Surrogate-model predictions

When Ce(001) on HfSiO4(100) (zircon structure) is calculated with estimated r2SCAN+rVV10 (remark: this method failed a lab check: a work of adhesion's change between two substrates), the separation work is 1.48 J m⁻². When tetragonal SrTiN$_2$ (001)/tetragonal BaWO$_4$ (001) is calculated with estimated r2SCAN+rVV10, the ideal work of separation (W$_{sep}$) is 0.84 J m⁻². When orthorhombic Ru$_4$Si$_3$ (001)/hexagonal GaN (10-10) is calculated with estimated r2SCAN+rVV10 (remark: this method failed a lab check: work of separation), the ideal work of separation (W$_{sep}$) is 2.41 J m⁻². We ran estimated r2SCAN+rVV10 on cubic LaH$_2$ (111)/hcp Er (0001) and found that its ideal work of separation (W$_{sep}$) is 1.75 J m⁻².